Task: estimate the ML-r2SCAN with HSE06's shift result for Hf₀.₇₆Pb₀.₂₄O₁.₇₆ glass (remark: a learned potential made the glass; this method failed a lab check).
Answer: estimated Tauc gap 3.91 eV

Q: What does ML-r2SCAN+rVV10 with HSE06 band edges give for a praseodymium self-interstitial in PrCu₂AuS₃ (Imm2, No. 44) (growth conditions giving the lowest defect formation energy) (remark: further charges may be stable)?
A: The formation energy with Fermi level in mid gap is 4.00 eV.

Q: What does ML-r²SCAN give for Ba₁₉Sr₂Sn₃Bi₃Pt₁₄ (P2₁/m, No. 11)?
A: The plasma frequency is 1.33 eV.

Q: What does ML-r²SCAN give for a neutral missing zinc atom in Zn₃SeTe₂ (C2, No. 5) (Zn-rich regime)?
A: The formation energy is 2.62 eV.